Surrogate-model predictions

Calculations on the orthorhombic Ti6Ge5(110)/B2 ThTe(110) interface with ML-predicted r²SCAN+rVV10 yield an ideal work of separation (W_sep) of 1.99 J m-2. With ML-predicted r²SCAN+rVV10, we obtain for the cubic Si(110)/rhombohedral RbIO3(11-20) interface an ideal work of separation (W_sep) of 2.17 J m-2. Calculations on I-4 Zr3Te(100) on Fm-3m TaN(100) with ML-predicted r²SCAN+rVV10 yield an ideal work of separation (W_sep) of 2.35 J m-2. With ML-predicted r²SCAN+rVV10, we obtain for the orthorhombic YGe3(001)/hexagonal K3Bi(0001) interface (remark: this method failed a lab check: work of separation) an ideal work of separation (W_sep) of 0.8 J m-2. Calculations on the monoclinic Pt5Se4(001)/CsCl-type YAg(111) interface with ML-predicted r²SCAN+rVV10 yield an ideal work of separation (W_sep) of 2.84 J m-2. With ML-predicted r²SCAN+rVV10, we obtain for the rhombohedral NaHF2(01-12)/rhombohedral SrCN2(11-20) interface an ideal work of separation (W_sep) of 0.51 J m-2. Calculations on the Chevrel-phase Mo3Te4(10-11)/face-centered cubic Pb(111) interface with ML-predicted r²SCAN+rVV10 yield an ideal work of separation (W_sep) of 0.76 J m-2. With ML-predicted r²SCAN+rVV10, we obtain for R-3m TlSbTe2(10-14) on Fm-3m K2O(110) an ideal work of separation (W_sep) of 0.74 J m-2. Calculations on the B2 TmTl(110)/half-Heusler TmNiSb(110) interface with ML-predicted r²SCAN+rVV10 (remark: this method failed a lab check: work of separation) yield an ideal work of separation (W_sep) of 2.09 J m-2. Calculations on the hexagonal Sr(10-11)/hexagonal TiB2(0001) interface with ML-predicted r²SCAN+rVV10 yield an ideal work of separation (W_sep) of 2.77 J m-2. With ML-predicted r²SCAN+rVV10, we obtain for the cubic Na2Se(110)/orthorhombic CaSnO3(100) interface an ideal work of separation (W_sep) of 0.72 J m-2. With ML-predicted r²SCAN+rVV10, we obtain for P6/mmm SrAg5(0001) on P63/mmc MoSe2(0001) (remark: this method failed a lab check: work of separation) an ideal work of separation (W_sep) of 0.87 J m-2. Calculations on the cubic PrH2(111)/NaCl-type LiI(110) interface with ML-predicted r²SCAN+rVV10 (remark: this method failed a lab check: work of separation) yield an ideal work of separation (W_sep) of 0.4 J m-2. Calculations on P-6m2 TaN(10-11) on Pnma ZrGe(001) with ML-predicted r²SCAN+rVV10 yield an ideal work of separation (W_sep) of 3.49 J m-2. Calculations on the orthorhombic RuB2(001)/α-Ge3N4(10-10) interface with ML-predicted r²SCAN+rVV10 (remark: this method failed a lab check: work of separation) yield an ideal work of separation (W_sep) of 2.33 J m-2. Calculations on the rhombohedral RbLaO2(10-14)/orthorhombic RbO(011) interface with ML-predicted r²SCAN+rVV10 yield an ideal work of separation (W_sep) of 0.28 J m-2.